crystal, symmetry, system, functional, result
BaSc4Si5O17, P2_1/m, -, ML-r2SCAN, ΔEf -3.42 eV atom⁻¹
CsNa2P, Pmmn, -, ML-HSE06, estimated bandgap 0.89 eV
SrLuCuSe3, Cmcm, -, ML-r2SCAN, static dielectric constant κ 15.1
Li2TcBr6, R-3, (21-31) facet, ML-r2SCAN+rVV10, ionisation energy 6.88 eV